Estimates, from a fitted model

# ML-estimated band gap [electron volts]; ML-estimated formation enthalpy [eV/atom]; ML-estimated volume per atom [Å³/atom]; ML-estimated total thermal conductivity [W/(m K)]
Zn0.55Y0.45S: 2.63 -1.7 21.7 1.77
Tl2Zn3O13Mo3: 3.61 -1.8 16.53 1.36
Zn0.77Ba0.23Se (F-43m): 2.63 -1.2 25.1 1.29
GaNa5S4: 3.37 -1.3 22.2 1.90
Al2CaNd2O7: 5.60 -3.6 11.37 3.50
Eu4Sb2O: 0.70 -1.8 29.3 1.29
GaCH6N3F4: 6.03 -1.1 9.19 1.44
Tl2Cu4S3 (C2/m): 1.03 -0.30 19.15 0.59
MnHoNO2: 1.42 -2.3 11.84 3.24
Mn0.02Mg0.98Cd2Hg2Te5: 0.96 -0.45 33.4 0.71
Ba3Mn0.45Fe2.55Ge2SbO14: 2.56 -2.3 14.67 1.97
FeTi5NaO12: 2.16 -3.0 11.72 2.71
FeLi6NaP6O20: 3.27 -2.5 11.32 3.42
SmTl3Sb2Mo2O14: 3.06 -1.9 16.51 1.13
NaSr2Cl5 (I4/mcm): 7.41 -2.7 27.0 1.35
SnAl2GeS6: 2.25 -0.9 23.1 1.24